formula & functional & remark & predicted optical band gap E$_g$ from the Tauc plot [eV] \\
\hline
amorphous zirconium tungsten lutetium oxide (Zr$_{0.71}$W$_{0.22}$Lu$_{0.07}$O$_{2.185}$) & ML-r2SCAN with HSE06's shift & a learned potential made the glass; this method failed a lab check & 4.2 \\
amorphous Si34Sb23Te43 & ML-r2SCAN with HSE06's shift & a learned potential made the glass; this method failed a lab check & 0.8 \\
amorphous Na77Sr23 oxide & ML-r2SCAN with HSE06's shift & a learned potential made the glass; this method failed a lab check & 3.0 \\
amorphous Si-Se (43 at.% Se, balance Si) & ML-r2SCAN with HSE06's shift & a learned potential made the glass; this method failed a lab check & 1.8 \\
amorphous TiZrON (32.9 at.% Ti, 7.2 at.% Zr, 19.2 at.% O and 40.7 at.% N) & ML-r2SCAN with HSE06's shift & a learned potential made the glass; this method failed a lab check & 2.8 \\
amorphous As-Te-Se (28 at.% Te and 23 at.% Se, balance As) & ML-r2SCAN with HSE06's shift & a learned potential made the glass; this method failed a lab check & 0.9 \\
amorphous La52Ta23Ti13Ge12 oxide & ML-r2SCAN with HSE06's shift & a learned potential made the glass; this method failed a lab check & 4.8 \\
amorphous B-doped Sc$_2$O$_3$ (5 cation % B) & ML-r2SCAN with HSE06's shift & a learned potential made the glass; this method failed a lab check & 5.4 \\
amorphous Si56Y44 oxynitride with 33% N & ML-r2SCAN with HSE06's shift & a learned potential made the glass; this method failed a lab check & 4.7 \\
amorphous Ge28As34Se38 & ML-r2SCAN with HSE06's shift & a learned potential made the glass; this method failed a lab check & 1.1 \\
amorphous Ti61Na39 oxide & ML-r2SCAN with HSE06's shift & a learned potential made the glass; this method failed a lab check & 4.3 \\
amorphous aluminum silicon lutetium barium oxide (Al$_{0.63}$Si$_{0.16}$Lu$_{0.16}$Ba$_{0.05}$O$_{1.555}$) & ML-r2SCAN with HSE06's shift & a learned potential made the glass; this method failed a lab check & 5.9 \\
a-(SiO$_2$)$_{0.5}$(MgO)$_{0.207}$(TiO$_2$)$_{0.207}$(Al$_2$O$_3$)$_{0.087}$ & ML-r2SCAN with HSE06's shift & a learned potential made the glass; this method failed a lab check & 4.6 \\
amorphous aluminum calcium phosphorus oxide (Al$_{0.79}$Ca$_{0.13}$P$_{0.08}$O$_{1.515}$) & ML-r2SCAN with HSE06's shift & a learned potential made the glass; this method failed a lab check & 5.8 \\
amorphous zirconium lanthanum oxide (Zr$_{0.52}$La$_{0.48}$O$_{1.76}$) & ML-r2SCAN with HSE06's shift & a learned potential made the glass; this method failed a lab check & 5.2 \\
amorphous Te-P-Ge (40 at.% P and 9 at.% Ge, balance Te) & ML-r2SCAN with HSE06's shift & a learned potential made the glass; this method failed a lab check & 0.6 \\
a-(Al$_2$O$_3$)$_{0.342}$(La$_2$O$_3$)$_{0.325}$(BaO)$_{0.333}$ & ML-r2SCAN with HSE06's shift & a learned potential made the glass; this method failed a lab check & 5.3 \\
amorphous B70Si12K12Al6 oxide & ML-r2SCAN with HSE06's shift & a learned potential made the glass; this method failed a lab check & 7.4 \\
amorphous Al47In28Y25 oxide & ML-r2SCAN with HSE06's shift & a learned potential made the glass; this method failed a lab check & 3.9 \\
amorphous silicon lithium oxide (Si$_{0.97}$Li$_{0.03}$O$_{1.955}$) & ML-r2SCAN with HSE06's shift & a learned potential made the glass; this method failed a lab check & 7.9 \\
amorphous silicon calcium yttrium titanium oxide (Si$_{0.44}$Ca$_{0.24}$Y$_{0.16}$Ti$_{0.16}$O$_{1.68}$) & ML-r2SCAN with HSE06's shift & a learned potential made the glass; this method failed a lab check & 4.6 \\
amorphous Al59Si22La19 oxynitride with 5% N & ML-r2SCAN with HSE06's shift & a learned potential made the glass; this method failed a lab check & 5.9 \\
amorphous silicon hafnium lanthanum oxide (Si$_{0.66}$Hf$_{0.26}$La$_{0.08}$O$_{1.96}$) & ML-r2SCAN with HSE06's shift & a learned potential made the glass; this method failed a lab check & 6.3 \\
amorphous lead titanium zinc lanthanum oxide (Pb$_{0.46}$Ti$_{0.38}$Zn$_{0.1}$La$_{0.06}$O$_{1.41}$) & ML-r2SCAN with HSE06's shift & a learned potential made the glass; this method failed a lab check & 3.4 \\
amorphous Bi44Ge36Hf20 oxide & ML-r2SCAN with HSE06's shift & a learned potential made the glass; this method failed a lab check & 3.9 \\
amorphous Hf$_{0.65}$Mg$_{0.26}$Sr$_{0.09}$O$_{1.506}$N$_{0.096}$ & ML-r2SCAN with HSE06's shift & a learned potential made the glass; this method failed a lab check & 4.7 \\
amorphous Ni70Li30 oxide & ML-r2SCAN with HSE06's shift & a learned potential made the glass; this method failed a lab check & 3.9 \\
amorphous Al84Zr16 oxynitride with 41% N & ML-r2SCAN with HSE06's shift & a learned potential made the glass; this method failed a lab check & 4.0 \\
amorphous Al-Se-Te (31 at.% Se and 30 at.% Te, balance Al) & ML-r2SCAN with HSE06's shift & a learned potential made the glass; this method failed a lab check & 1.8 \\
amorphous Te69Ta23Bi8 oxide & ML-r2SCAN with HSE06's shift & a learned potential made the glass; this method failed a lab check & 3.7 \\
amorphous Se-S-Ag (35 at.% S and 7 at.% Ag, balance Se) & ML-r2SCAN with HSE06's shift & a learned potential made the glass; this method failed a lab check & 1.2 \\
amorphous Hf45Ti29Cr26 oxide & ML-r2SCAN with HSE06's shift & a learned potential made the glass; this method failed a lab check & 3.9 \\